Predictions of a model fitted to DFT for real and hypothetical materials (not calculations):

amorphous Ca67La13Ta11Al9 oxide / ML-r²SCAN (remark: a learned potential made the glass) / zero-frequency dielectric constant 15.8
copper oxide (Cu29O16) (R-3m) / ML-GGA-PBEsol / bulk resistivity at room temperature 108 uOhm cm
calcium iron zinc phosphide (Ca2Fe4ZnP3) (P-4m2) / ML-r²SCAN / ΔE_f -0.56 eV per atom
Ga7As3O18 (P-1) / ML-r²SCAN / ΔE_f -1.79 eV per atom
strontium titanium tantalum oxide (Sr2TiTaO6) (P21/m) / ML-r²SCAN+U and HSE06 / static relative permittivity 31.4
Ca3SiO(110) (Pnma) on BN(110) (F-43m) / ML-r²SCAN+rVV10 with HSE06 band edges / VBO (Ca3SiO − BN) 4.00 eV
1L-h-BN/Ni(111) interface / ML-r²SCAN+rVV10 / work per unit area to rigidly separate the interface 0.79 J/m^2
Ti2Ni2GaSb (I-42d), at 300 K / ML-r²SCAN / isotope-pure lattice thermal conductivity (LTC) 14.4 W/(m·K)
NiBi3Gd3TiO12 (R3) / ML-r²SCAN+U and HSE06 / static relative permittivity 34.6
Ge-Al-B-O-N glass (cation ratio Ge:Al:B = 44:35:21, N/(N+O) = 0.17) / ML-r²SCAN+rVV10 (remark: a learned potential made the glass) / Young's modulus 93 GPa
Al0.0625Ga0.9375As0.5Sb0.5/HgCdS (56.25% Hg) interface, (001) orientation, at the in-plane lattice constant of InAs / ML-HSE06 + spin-orbit coupling (remark: this method failed a lab check) / VBO (Al0.0625Ga0.9375As0.5Sb0.5 − Hg0.5625Cd0.4375S) 1.08 eV
Ti2In5 in contact with Ge(110) / ML-r²SCAN / interface energy E_int 0.71 J/m^2
glassy ZrAl (atomic ratio Zr:Al = 50:50) / ML-r²SCAN (remark: a learned potential made the glass) / volumetric mass density 5.14 g/cm^3
YNiBi intermetallic (F-43m), temperature: 300 / ML-r²SCAN / isotopically pure average lattice thermal conductivity at 300 K (r2SCAN, BTE) 8.8 W/(m·K)
Sr2Pd3Ag4 intermetallic (Fmmm), (151) slab / ML-r²SCAN / work function 3.45 eV
niobium tin arsenide (Nb2SnAs3) (P-4m2), (110) slab / ML-RPBE / RPBE-calculated nitrogen adsorption energy ΔE_N* -0.32 eV